CuCo2O4 (P21/c), (010) surface, from the bulk band edges by ML-HSE06 => E_vac − E_VBM 7.15 eV
BaGd2O4 (Pnma), (001) surface, from the bulk band edges by ML-HSE06 => E_vac − E_VBM 5.66 eV
Na2TcBr6 (P2_1/c), (10-2) facet, from the bulk band edges by ML-HSE06 => E_vac − E_VBM 7.37 eV
La3MnLiS7 (P63), (10-10) surface, from the bulk band edges by ML-HSE06 => E_vac − E_VBM 4.89 eV
Bi4Si3O12 (I-43d), (211) surface, from the bulk band edges by ML-HSE06 => E_vac − E_VBM 7.22 eV
Mg3MnTe4 (P-43m), (210) facet, from the bulk band edges by ML-r²SCAN+rVV10 => E_vac − E_VBM 6.32 eV
ScWN3 (P2_1/m), (101) facet, from the bulk band edges by ML-r2SCAN => E_vac − E_VBM 6.10 eV
Gd2S4O15 (P-1), (1-10) facet, from the bulk band edges by ML-r2SCAN => E_vac − E_VBM 8.54 eV